Machine-learning estimates, not calculations

* C2/m Sr2Ru3O10 (10-1)/Pnma Nb2C (011) stack: ML-r2SCAN+rVV10 interfacial work of separation 4.12 J/m²
* P63mc CdSe (0001)A/P63/mmc MoSe2 (0001) stack: ML-r2SCAN+rVV10 interfacial work of separation 0.26 J/m²
* P63/mcm Hf5Ge3 (10-10)/Pm-3n V3Ge (100) stack: ML-r2SCAN+rVV10 interfacial work of separation 4.06 J/m²
* Pm-3m LaCd (100)/P-3m1 MgAl2C2 (10-11) stack: ML-r2SCAN+rVV10 (remark: this method failed a lab check: work of separation) interfacial work of separation 1.66 J/m²
* Fm-3m HfB12 (100)/I222 Ag2BaSnSe4 (001) stack: ML-r2SCAN+rVV10 (remark: this method failed a lab check: work of separation) interfacial work of separation 1.59 J/m²
* P-6m2 TaN(10-10) on I4/mcm BaTe2(101): ML-r2SCAN+rVV10 (remark: this method failed a lab check: work of separation) interfacial work of separation 0.67 J/m²
* I4/mmm VNi3 (112)/Fm-3m Pt (111) stack: ML-r2SCAN+rVV10 interfacial work of separation 4.97 J/m²
* Fm-3m Au (100)/Fm-3m Co2FeSi (111) stack: ML-r2SCAN+rVV10 interfacial work of separation 3.38 J/m²
* Fm-3m Th (100)/P-3m1 SrMg2Bi2 (0001) stack: ML-r2SCAN+rVV10 (remark: this method failed a lab check: work of separation) interfacial work of separation 1.35 J/m²
* P63/mcm Zr5Si3 (10-11)/Fm-3m PbTe (111) stack: ML-r2SCAN+rVV10 (remark: this method failed a lab check: work of separation) interfacial work of separation 2.07 J/m²
* P63/mmc Mg(10-10) on Pm-3m TbMg(110): ML-r2SCAN+rVV10 interfacial work of separation 1.43 J/m²
* Ni (001)/Mo2N (001): ML-r2SCAN+rVV10 (remark: this method has passed no lab check, and failed one on pairs that react) interfacial work of separation 4.01 J/m²
* P-3m1 CaMg2Sb2 (0001)/I4mm Pb2ZrTiO6 (110) [perovskite (100)] stack: ML-r2SCAN+rVV10 interfacial work of separation 1.33 J/m²
* Fm-3m Pb(111) on P42/mnm ZnF2(101): ML-r2SCAN+rVV10 (remark: this method failed a lab check: work of separation) interfacial work of separation 0.51 J/m²
* R-3c Cr2O3 (10-11)/Fm-3m KCl (100) stack: ML-r2SCAN+rVV10 interfacial work of separation 0.51 J/m²
* P63/mmc CuS (0001)/Pnnm OsP2 (010) stack: ML-r2SCAN+rVV10 (remark: this method failed a lab check: work of separation) interfacial work of separation 1.26 J/m²
* P63/mmc Mg (10-11)/Pnnm CrB4 (001) stack: ML-r2SCAN+rVV10 interfacial work of separation 2.39 J/m²
* Pm-3m KTaO3(110) on P4/nmm PbClF(001): ML-r2SCAN+rVV10 interfacial work of separation 0.69 J/m²
* P6/mmm NbB2 (0001)/Fm-3m Co (111) stack: ML-r2SCAN+rVV10 interfacial work of separation 5.2 J/m²
* Pm-3m SmRh(111) on Pnma Ca3SiO(110): ML-r2SCAN+rVV10 (remark: this method failed a lab check: work of separation) interfacial work of separation 1.92 J/m²
* P21212 Pd7Se4 (010)/P4/mmm CoPt (101) stack: ML-r2SCAN+rVV10 interfacial work of separation 2.48 J/m²
* Fm-3m Ir (100)/P63/mcm Sc5Si3 (10-10) stack: ML-r2SCAN+rVV10 interfacial work of separation 5.57 J/m²
* I4/mmm TiGa3 (001)/P63/mmc ZrNi3 (10-11) stack: ML-r2SCAN+rVV10 interfacial work of separation 4.35 J/m²
* P4/mbm Ta3B2 (111)/Pm-3m BaMoO3 (100) stack: ML-r2SCAN+rVV10 interfacial work of separation 3.32 J/m²
* I4/mmm Ba2ZrS4(001) on Fm-3m NaF(100): ML-r2SCAN+rVV10 interfacial work of separation 0.35 J/m²
* Cmcm CrB (111)/P63/mmc RhTe (10-11) stack: ML-r2SCAN+rVV10 interfacial work of separation 2.63 J/m²
* Cmcm MgTi2O5 (110)/Cmc21 Zn2PN3 (100) stack: ML-r2SCAN+rVV10 interfacial work of separation 1.42 J/m²
* Pm-3m CsHgF3 (100)/P63/mmc GaSe (0001) stack: ML-r2SCAN+rVV10 interfacial work of separation 0.39 J/m²
* P4/mmm FePd (101)/R-3m KNdTe2 (10-11) stack: ML-r2SCAN+rVV10 (remark: this method failed a lab check: work of separation) interfacial work of separation 0.94 J/m²
* Immm RbO (011)/P42/mnm MgF2 (100) stack: ML-r2SCAN+rVV10 interfacial work of separation 0.27 J/m²
* P63/mmc Co(0001) on I41md NbAs(001): ML-r2SCAN+rVV10 interfacial work of separation 4.39 J/m²
* R-3m Bi (0001)/P63/mmc SrIn2P2 (0001) stack: ML-r2SCAN+rVV10 (remark: this method failed a lab check: work of separation) interfacial work of separation 1.18 J/m²